Estimates from a network trained on simulations for possibly hypothetical materials (not first-principles results)

| formula | space group | theory | remark | result |
|---|---|---|---|---|
| Cu<sub>2</sub>Al(001) | I4/mmm, no. 139 | ML-r2SCAN | - | work function φ 4.47 eV |
| Nb<sub>0.32</sub>Te<sub>0.32</sub>Ti<sub>0.19</sub>Ta<sub>0.17</sub>O<sub>2.245</sub> glass | - | ML-r2SCAN | a learned potential made the glass | static k value 24.0 |
| AgInSeS | Cc, no. 9 | ML-GW (G0W0@r2SCAN) | - | predicted energy band gap 1.22 eV |
| Ba<sub>4</sub>Mg<sub>3</sub>Al<sub>5</sub> | P6<sub>3</sub>/mmc, no. 194 | ML-r2SCAN+rVV10 | - | ΔH<sub>f</sub> -0.21 eV/atom |